| Crystal | Symmetry | System | Theory | Remark | Ionisation energy [eV] |
|---|---|---|---|---|---|
| Ba1 In2 O6 Sr2(10-11) surface | No. 148 | - | ML-r2SCAN meta-GGA | - | 4.16 |
| Al3 As3 Be1 Te1(230) surface | No. 31 | - | ML-r2SCAN meta-GGA | - | 5.56 |
| Fe1 O5 Si1 Sm1(13-1) surface | No. 15 | - | ML-r2SCAN meta-GGA | 4f levels left out | 5.87 |
| Cu2 F8 Sr1(001) surface | No. 82 | - | ML-r2SCAN meta-GGA | - | 9.46 |
| MgSnN2 | I-42d | (110) surface | ML-r2SCAN+rVV10 | - | 5.38 |
| YCoO3 | Pnma | (100) surface | ML-r2SCAN meta-GGA | - | 5.50 |
| O1 Sr1(11-20) surface | No. 186 | - | ML-r2SCAN+rVV10 | - | 3.41 |
| Na6Nb3Cu3Te3Se13 | P4mm | (112) surface | ML-r2SCAN+rVV10 | - | 4.73 |
| Ga3 Li1 S2 Te2(100) surface | No. 3 | - | ML-r2SCAN+rVV10 | - | 5.48 |
| Cr1 S4 Sc1 Zn1(101) surface | No. 74 | - | ML-r2SCAN meta-GGA | - | 4.92 |
| Ba6 Ga4 La2 O15(001) surface | No. 9 | - | ML-r2SCAN meta-GGA | - | 4.00 |
| F1 Na3 O1(100) surface | No. 62 | - | ML-r2SCAN+rVV10 | - | 2.91 |
| Mg1 Na1 P1(0001) surface | No. 194 | - | ML-r2SCAN meta-GGA | - | 2.62 |
| Lu2 Pb1 Se4(001) surface | No. 10 | - | ML-r2SCAN+rVV10 | - | 4.55 |
| Bi2 O9 V2 Zn1(010) surface | No. 36 | - | ML-r2SCAN meta-GGA | - | 7.40 |
| Cd1 In1 K1 Se3(101) surface | No. 9 | - | ML-r2SCAN meta-GGA | - | 5.29 |
| Au3 Ga1 In1 O9 Y1(010) surface | No. 2 | - | ML-r2SCAN meta-GGA | - | 6.56 |
| Pb1 S2 Sn1(10-14) surface | No. 166 | - | ML-r2SCAN+rVV10 | - | 4.21 |
| Cl6 P1 Rb1(110) surface | No. 216 | - | ML-r2SCAN+rVV10 | - | 7.08 |
| Cd4 Mg1 Te5(100) surface | No. 82 | - | ML-r2SCAN meta-GGA | - | 5.67 |
| Mg3 Mo7 O24(11-20) surface | No. 146 | - | ML-r2SCAN+U+rVV10 | - | 8.44 |
| Hg1 Mg2 Te3(010) surface | No. 36 | - | ML-r2SCAN+rVV10 | - | 5.87 |
| Nb8 O21 Pb1(100) surface | No. 13 | - | ML-r2SCAN meta-GGA | - | 6.41 |
| Cs2 S4 Si1(31-2) surface | No. 12 | - | ML-r2SCAN meta-GGA | - | 4.61 |
| Hg2 Se4 Si1(001) surface | No. 111 | - | ML-r2SCAN+rVV10 | - | 5.62 |
| NaLa2MoO6 | P21/c | (011) surface | ML-r2SCAN meta-GGA | - | 2.36 |
| Mg4 Mn1 N4(010) surface | No. 2 | - | ML-r2SCAN+rVV10 | - | 3.81 |
| Cd12 S1 Se15 Zn4(01-12) surface | No. 160 | - | ML-r2SCAN+rVV10 | - | 5.97 |
| Pb1 Se3 Te1(001) surface | No. 14 | - | ML-r2SCAN+rVV10 | - | 5.06 |
| In1 K1 Te2(10-11) surface | No. 166 | - | ML-r2SCAN meta-GGA | - | 4.55 |
| Cs1 K3 O4 Ra2(0001) surface | No. 166 | - | ML-DFT-LDA | - | 1.32 |
| Gd1 I4 Sn1(100) surface | No. 10 | - | ML-r2SCAN meta-GGA | - | 5.04 |